Estimates, from a fitted model

For each compound: ML-estimated fundamental gap [eV]; ML-estimated electronic dielectric constant
Cd0.75Hg6.75As4Cl6: 1.87 6.6
Li2MoO3: 1.36 6.1
KFe(WO4)2: 2.50 3.57
ZnSiP2O8: 7.13 2.60
Ba0.9Ca0.1CoSO: 1.30 5.2
Al0.9In0.1N: 4.96 4.34
Li0.2Ag0.8AlSe2 [#122]: 2.69 5.4
Rb2LiYCl6: 7.24 2.73
Sr2MnGe2S5.94Cr0.06O: 2.98 4.50
AsOs0.7Ru0.3S [#14]: 1.13 15.1
Ca3P3N7: 4.46 4.30
RbHoCdTe3: 1.79 6.4
Pb0.24Sr0.76S: 2.21 6.5
O0.6Se1.4W: 1.47 10.8
ZnPS0.45Se2.55 [#148]: 2.52 7.5
Pr2Te0.97W0.03O6: 3.71 3.85